Machine-learning estimates, not calculations

| Crystal | Space group | System | Theory | Migration barrier [eV] |
|---|---|---|---|---|
| SiC | F-43m | vacancy-assisted N on Si sites (with V_Si) in the +3 charge state, 3C | surrogate r2SCAN | 6.68 |